Rough figures, taken from calculations and perturbed at random

diamond cubic Si [Fd-3m], N on Si's site next to interstitial H
functional: approximate HSE06
binding energy of the complex formed via N_Si(-1) + H_i(+1) → N_Si–H_i(0): 2.33 eV

4H-SiC [P63mc], first-neighbour pair formed by S on the C sublattice and the N-on-C substitution
functional: approximate HSE06
binding energy of the +2 complex: -0.04 eV

wurtzite AlN, one Li atom in place of a host Al atom paired with Si substituting for Al at nearest-neighbour distance
functional: approximate HSE06
binding energy (positive if they attract) (Fermi level at the valence band's top): -0.18 eV

rutile SnO2, first-neighbour pair formed by a vacant O site and F on the O sublattice
functional: approximate HSE06
pair binding energy at total charge +3: -0.82 eV

cubic BN, Be replacing a B atom next to a V_B vacancy
functional: approximate HSE06
remark: Be_B–v_B can rearrange into a lower defect
binding energy for all-neutral constituents: 1.14 eV

HfSiO4 [I41/amd], N substituting for O beside La in place of one Hf atom
functional: approximate HSE06
remark: La_Hf–N_O(+1) has rearranged away from the named sites; the host may rearrange around La_Hf–N_O(+1)
pair binding energy at total charge +1: 1.45 eV

bixbyite In2O3, C on O's site next to Mo on In's site
functional: approximate HSE06
remark: the host may rearrange around C_O–Mo_In(+8); C_O–Mo_In(+8) may not be converged; C_O(+6) may not be converged; a level of C_O–Mo_In may be missing
Fermi-level-dependent binding energy at the host's own trapped hole's level: -5.73 eV

monoclinic ZrO2, F substituting for O as a nearest neighbour of Y at a site normally held by Zr
functional: approximate HSE06
defect-pair binding energy for F_O(+1) + Y_Zr(-1) → F_O–Y_Zr(0): 0.07 eV

zinc-blende SiGe [F-43m], C_Si-O_i complex, an ordered alloy
functional: approximate HSE06
remark: C_Si–O_i(0) can rearrange into a lower defect; C_Si(0) can rearrange into a lower defect
complex binding energy with E_F at mid-gap: 0.98 eV

alpha-quartz SiO2, Zr on Si's site next to interstitial F
functional: approximate HSE06
remark: Zr_Si–F_i can rearrange into a lower defect; F_i can rearrange into a lower defect
binding energy of the pair in charge state -1: 1.27 eV

wurtzite GaN, S_N-S_N complex
functional: approximate HSE06
E_B (neutral): -0.87 eV

tetragonal SrTiO3, complex of magnesium on the titanium site and a V_Sr vacancy
functional: approximate HSE06
remark: sensitive to the host's soft mode; the perfect host can distort, which the reference lacks; the host may rearrange around Mg_Ti–v_Sr(0); the host may rearrange around Mg_Ti(0); the host may rearrange around v_Sr(0)
binding energy of the pair in charge state 0: 0.91 eV

sapphire (Al2O3), nearest-neighbor pair of a Zn_Al substitution and a Ge_Al substitution
functional: approximate HSE06
binding energy (positive if they attract) (Fermi level at the valence band's top): -0.18 eV

monoclinic HfO2 [P21/c], sulfur in place of one oxygen atom next to a missing oxygen atom
functional: approximate HSE06
remark: S_O–v_O(+8) is lower with its parts further apart; S_O–v_O(+8) has rearranged away from the named sites; S_O–v_O(+8) may not be converged; the host may rearrange around S_O–v_O(+8); the host may rearrange around S_O(+6); S_O(+6) may not be converged; a level of S_O–v_O may be missing
binding energy of the pair in charge state +8: -1.65 eV

MgO [Fm-3m], Ga_Mg-Na_Mg pair
functional: approximate HSE06
binding energy (positive if they attract) (Ga_Mg(+1) + Na_Mg(-1) → Ga_Mg–Na_Mg(0)): 0.34 eV

wurtzite ZnO [P63mc], F on O's site next to Mg on Zn's site
functional: approximate HSE06
complex binding energy with E_F at the conduction band's bottom: -0.12 eV

β-Ga2O3, In_Ga substitution paired with a gallium atom at an interstitial site
functional: approximate HSE06
binding energy of the +3 complex: 0.18 eV

Ge-I, complex of substitutional S on the Ge sublattice and a Sn_Ge substitution
functional: approximate HSE06
complex binding energy for total charge 0: 0.25 eV

cubic Y2O3, first-neighbour pair formed by the Y monovacancy and an interstitial H atom
functional: approximate HSE06
neutral-state association energy: 4.15 eV

rhombohedral LaAlO3 [R-3c], single O vacancy paired with one Ca atom in place of a host La atom at nearest-neighbour distance
functional: approximate HSE06
binding energy for E_F pinned at the conduction band's bottom: 0.18 eV

2H-WSe2, W vacancy beside a Re atom occupying a W site
functional: approximate HSE06
remark: the donor level of Re_W is probably too deep
pair binding energy for a Fermi level at the valence band's top: 0.01 eV

zinc-blende GaAs [F-43m], nearest-neighbor pair of a Zn_Ga substitution and substitutional magnesium on the gallium sublattice
functional: approximate HSE06
remark: Mg_Ga–Zn_Ga(-1) may not be converged
fixed-charge binding energy for Mg_Ga(-1) + Zn_Ga(-1) + h⁺ → Mg_Ga–Zn_Ga(-1): -0.52 eV

diamond (C), interstitial C atom with the Mg_C substitutional defect as its nearest neighbour
functional: approximate HSE06
binding energy associated with Mg_C(-2) + C_i(0) → Mg_C–C_i(-2): 3 eV

ZrSiO4 [I41/amd], Al on the Si sublattice and a single Al atom replacing Si side by side
functional: approximate HSE06
fixed-charge binding energy (q = 0): 1.1 eV